These calculated values have been blurred a little, so none is exact.

For P in place of N at the interface of AlN on GaN(0001) (2.85×10¹⁴ per cm²), the dopant energy at the interface relative to that in bulk GaN expected from approximate r²SCAN is -0.02 eV.
Within approximate HSE06, the E_bind ((Ge(Al)-Zr(Al))^× formed from Ge(Al)′ + Zr(Al)^•, > 0 is attractive) for the Zr(Al)-Ge(Al) associate in alpha-alumina comes to about 1.71 eV.
Approximate r²SCAN (0/1+) CTL above the VBM for the Si(C)-B(C) associate in C (carbon) (Fd-3m): about -0.29 eV.
Estimated average segregation energy per defect for the Cu Σ3(111) GB with O substituting for Cu at the tight site in a 7× supercell (approximate r2SCAN (Ansatz, on a learned potential's structure, mesh ang: 32)): about 0.29 eV.
What does approximate PBE0 give for the E_bind ((N(O)-Va(O))^•• formed from N(O)^× + Va(O)^••, > 0 is attractive) of the Va(O)-N(O) associate in rutile tin dioxide? about 0.23 eV.
Approximate r2SCAN+rVV10 with HSE06 band edges | an A15 Cr3Si(100)/tetragonal Sr4As2O(001) stack (remark: this method failed a lab check: a barrier's change between two metals on one substrate) | Schottky barrier to the conduction band | 0.3 eV
Q: What is the approximate r²SCAN (0/1+) CTL above the VBM for the F(i)-C(O) associate in monoclinic hafnium oxide (P2_1/c) (remark: C_O–F_i(+1) can rearrange into a lower defect; C_O–F_i can rearrange into a lower defect)? A: 2.13 eV.
The segregation energy from bulk Ge for Sn substituting for Ge or Si at the Ge/Si(001) heterointerface (impurity sheet density 0.84×10¹⁴ cm⁻²), according to approximate r²SCAN, is about 0.0 eV.
For a tetragonal CoGa3(001)/chalcopyrite CuAlTe2(001) stack (remark: this method failed a lab check: a barrier's change between two metals on one substrate), the Schottky barrier to the valence band at the approximate r2SCAN+rVV10 with HSE06 band edges level of theory is 0.68 eV.
For Cu as an interstitial at the interface of Si0.5Ge0.5 on Si(110) (0.6×10¹⁴ per cm²) (remark: the alloy is an ordered stand-in), the dopant energy at the interface relative to that in bulk Si0.5Ge0.5 expected from approximate r²SCAN is -0.19 eV.
